Approximate values from a learned model (not first-principles results)

| Compound | Symmetry | Theory | Remark | Result |
|---|---|---|---|---|
| amorphous Si70Mg17La13 oxynitride with 13% N | - | ML-DFT-r2SCAN | a learned potential made the glass | ΔE_form -2.76 eV/atom |
| interface between Ru₂B₃ and gallium arsenide (110) | - | ML-r2SCAN with HSE06 band edges | this method failed a lab check | Schottky barrier height for electrons 0.46 eV |
| Ga₅O₃N₃ | Pmm2, No. 25 | ML-DFT-r2SCAN | - | ε(0) 8.9 |
| amorphous (SiO₂)₀.₈₇₆(Nb₂O₅)₀.₁₂₄ | - | ML-DFT-r2SCAN | a learned potential made the glass | total dielectric constant (electronic + ionic) 5.47 |